Surrogate-model predictions

Calculations on Fd-3m NdPt2 (100) grown on P6/mmm NbB2 (11-20) with estimated r²SCAN+rVV10 yield an ideal work of separation of 3.5 J m-2.

Calculations on Fm-3m Pt (100) grown on Fm-3m CdO (100) with estimated r²SCAN+rVV10 (remark: this method failed a lab check: work of separation) yield an ideal work of separation of 1.66 J m-2.

With estimated r²SCAN+rVV10, we obtain for R-3m KSmS2(0001) on R3m MoS2(0001) an ideal work of separation of 0.25 J m-2.

With estimated r²SCAN+rVV10, we obtain for Pm-3m LaZn (110) grown on Cmc21 Ge2ON2 (100) (remark: this method failed a lab check: work of separation) an ideal work of separation of 3.52 J m-2.

Calculations on Pbcn Mo2C (101) grown on Pnnm InS (101) with estimated r²SCAN+rVV10 (remark: this method failed a lab check: work of separation) yield an ideal work of separation of 2.45 J m-2.

With estimated r²SCAN+rVV10, we obtain for Pm-3m LiTl (100) grown on Pm-3m TlCl (100) (remark: this method failed a lab check: work of separation) an ideal work of separation of 0.48 J m-2.

Calculations on P63/mmc Tl (10-10) grown on P21/c Pb2O3 (10-2) with estimated r²SCAN+rVV10 (remark: this method failed a lab check: work of separation) yield an ideal work of separation of 1 J m-2.

Calculations on Im-3m Fe (110) grown on I4/mmm Th2N2Te (103) with estimated r²SCAN+rVV10 (remark: this method failed a lab check: work of separation) yield an ideal work of separation of 2.23 J m-2.

Calculations on Pm-3m ErMg (100) grown on Pm-3m K3OI (100) with estimated r²SCAN+rVV10 (remark: this method failed a lab check: work of separation) yield an ideal work of separation of 1.53 J m-2.

Calculations on R-3m HgIn (01-12) grown on I4/mcm V5Si3 (100) with estimated r²SCAN+rVV10 yield an ideal work of separation of 2.57 J m-2.

With estimated r²SCAN+rVV10, we obtain for P21/m Ir4Si5 (100) grown on Pnma LaAsTe (100) (remark: this method failed a lab check: work of separation) an ideal work of separation of 1.17 J m-2.

With estimated r²SCAN+rVV10, we obtain for Im-3m V (110) grown on Pmmn Cu3Al (001) an ideal work of separation of 3.82 J m-2.